formula, functional, valence band offset Ev(HfO2) − Ev(BiOF) [eV]
tetragonal HfO2 (100)/tetragonal BiOF (001) stack, ML-r2SCAN+rVV10 with HSE06 band edges, 0.83